Rough figures, taken from calculations and perturbed at random.

The value we adopt for the approximate HSE06 binding energy for neutral pair from neutral constituents (positive if bound) of W incorporated on the Hf sublattice paired with Sn incorporated on the Hf sublattice (W_Hf–Sn_Hf) in baddeleyite-type hafnium dioxide is about 0.15 eV.
Estimated binding energy for neutral pair from neutral constituents (positive if bound) for a H interstitial defect paired with Cl incorporated on the C sublattice (H_i–Cl_C) in 4H-silicon carbide (P63mc, No. 186) (approximate HSE06): about 3.17 eV.
For a H interstitial defect paired with a Mo monovacancy (H_i–V_Mo) in 2H-molybdenum(IV) sulfide (P63/mmc, No. 194), approximate HSE06 gives the binding energy for neutral pair from neutral constituents (positive if bound) as about 2.32 eV.
Modelling Cl on S's site next to a vacancy of S in 2H-MoS2 (P63/mmc) with approximate HSE06, one finds that the binding energy for neutral pair from neutral constituents (positive if bound) is 0.6 eV.
